ML estimates for possibly hypothetical materials

Crystal  Method  Remark  Interfacial cleavage energy [J/m²]
Ba(110)/SrO(001) (rock salt type) interface  ML-r²SCAN+rVV10  this method failed a lab check  0.46
CuZn(110)/BaSO₄(100) (baryte type) interface  ML-r²SCAN+rVV10  this method failed a lab check  0.42
Rh(001) on WSi2(001) (molybdenum disilicide structure)  ML-r²SCAN+rVV10  this method failed a lab check  5.45
Sb(0001)/IrSi(011) (MnP type) interface  ML-r²SCAN+rVV10  this method failed a lab check  1.11
Sb(0001)/YVO₄(110) (zircon type) interface  ML-r²SCAN+rVV10  this method failed a lab check  0.26
Sn(100)/O-terminated PtCoO₂(0001) (delafossite type) interface  ML-r²SCAN+rVV10  this method failed a lab check  2.40
Mo(110) on In2O3(110) (bixbyite structure)  ML-r²SCAN+rVV10  this method failed a lab check  2.60
Ag(111)/CoSi(110) (FeSi type) interface  ML-r²SCAN+rVV10  this method failed a lab check  2.14
Ru(0001)/ZnAl₂O₄(001) (spinel type) interface  ML-r²SCAN+rVV10  this method failed a lab check  1.18
Ga(010)/K-terminated KMgF₃(001) (cubic perovskite type) interface  ML-r²SCAN+rVV10  this method failed a lab check  0.19
Nb(110) on Li3PO4(010) (lithiophosphate structure)  ML-r²SCAN+rVV10  this method failed a lab check  0.74
Ni(111)/IrSi(011) (MnP type) interface  ML-r²SCAN+rVV10  this method failed a lab check  3.78
Pb(001)/GeO₂(0001) (quartz structure) interface  ML-r²SCAN+rVV10  this method failed a lab check  0.29
Ca(001) on TaB(101) (CrB structure)  ML-r²SCAN+rVV10  this method failed a lab check  2.07
CuAu(101)/Nb₂O₅(111) (B-type pentoxide type) interface  ML-r²SCAN+rVV10  this method failed a lab check  0.73
Pd(111)/Nb₂C(011̄1) (anti-CdI2 type) interface  ML-r²SCAN+rVV10  this method failed a lab check  4.27